Machine-learning estimates, not calculations

crystal	method	remark	work of separation [J/m²]
I4/mmm Gd2BiO2(001) on Cmcm ZrSi(010)	ML-r²SCAN+rVV10	-	2.2
Ca(001)–Sn-terminated 211 MAX-type Ti$_{2}$SnC(0001) interface	ML-r²SCAN+rVV10	this method has passed no lab check, and failed one on pairs that react	2.2
cubic BP(110) on top of tetragonal BaSrTi$_{2}$O$_{6}$(100) [perovskite (110)]	ML-r²SCAN+rVV10	-	1.7
hexagonal Dy(10$\bar{1}$0) on top of C15 ScNi$_{2}$(100)	ML-r²SCAN+rVV10	-	3.1
tetragonal BaZrN$_{2}$(001) on top of tetragonal LaOCl(001)	ML-r²SCAN+rVV10	-	0.5
tetragonal CoPt(101) on top of cubic YIr$_{2}$(111)	ML-r²SCAN+rVV10	-	3.7
tetragonal Zr$_{5}$Te$_{4}$(100) on top of cubic Rb$_{2}$S(110)	ML-r²SCAN+rVV10	this method failed a lab check: work of separation	0.5
fcc Au(111) on top of orthorhombic PbBr$_{2}$(100)	ML-r²SCAN+rVV10	this method failed a lab check: work of separation	0.4